A single lanthanum impurity atom in elemental tin [I41/amd, no. 141] was studied in ML-r²SCAN, where its heat of solution from its element equals -1.6 eV.
Within ML-r2SCAN+rVV10, a single gallium impurity atom in elemental antimony [R-3m, no. 166] is found to have a heat of solution from its element of 0.2 eV.
A dilute Zn solute in P [R-3m] was studied in ML-r2SCAN+rVV10, where its heat of solution from its element equals 0.5 eV.
A single ruthenium impurity atom in molybdenum was studied in ML-r²SCAN, where its heat of solution from its element equals 0.6 eV.